Estimates from a network trained on simulations for known or invented materials (not simulated directly).

According to ML-r2SCAN and PBEsol+U, MnOBr [P4/nmm] has a refractive index of 2.50.